# Approximate values from a learned model

| Crystal | Theory | Remark | n-type SBH [eV] |
|---|---|---|---|
| Nb3Ga2 on CdTe(001) | ML-r²SCAN with HSE06 band edges | this method failed a lab check | 0.50 |